InPd5S in P4/mmm, (001)-oriented surface
functional: ML-r²SCAN
r²SCAN adsorption energy of CO: -1.55 eV

CuNa4O4 in P-1
functional: ML-HSE
optical dielectric constant: 3.29

Sr2BaF6 in I4/mmm, Sr-site Li
functional: ML-r2SCAN with HSE06 band edges
remark: further charges may be stable
acceptor ionization energy (0/1−): 2.61 eV

Mg2ScSbO6 in C2/m
functional: ML-r²SCAN
me*: 0.51 m_0

Zr4CoGe3 in Pm
functional: ML-r²SCAN
bulk modulus K: 132 GPa

CuHo2Sm2B8O19 in Cm
functional: ML-r²SCAN
remark: without LO-TO splitting
highest optical phonon frequency at Γ: 1424 cm-1

CaRb6O4 in P6_3mc
functional: ML-r²SCAN
static dielectric constant: 9.6

tetragonal CuAu(101)/cubic InSb(111)A Schottky contact
functional: ML-r2SCAN+rVV10 with HSE06 band edges
remark: this method failed a lab check
n-type Schottky barrier height: -0.02 eV

amorphous Al89Y11 oxide
functional: ML-r2SCAN with HSE06's shift
remark: a learned potential made the glass; this method failed a lab check
predicted Tauc optical gap: 5.79 eV

MoPbF6 in P-1, (103)-oriented surface, from the bulk band edges
functional: ML-r²SCAN
ionisation energy: 6.68 eV

Bi2AgCs5 in I2_13, Bi-site Pb
functional: ML-HSE
remark: further charges may be stable
acceptor ionization energy (0/1−): 0.78 eV

MoTe2 in P-6m2, interstitial H
functional: ML-HSE
remark: further charges may be stable
(1+/0) thermodynamic transition level above the valence band edge: 0.99 eV

As2ZrO3 in P-62m
functional: ML-r2SCAN, quasi-harmonic to first order
mean linear thermal expansion coefficient at 300 K from r2SCAN: 7.9 10⁻⁶/K

a-Ge15Sb6Se79 (at.%)
functional: an ML model of a learned potential
specific mass: 4.20 g/cc

SnCo4Ti in F-43m, (110)-oriented surface
functional: ML-GGA-PBEsol
work function: 4.44 eV

Mg3La in contact with Si(110), with Ga segregated at the interface
functional: ML-r2SCAN with HSE06 band edges
remark: this method failed a lab check
n-type Schottky barrier height: 0.50 eV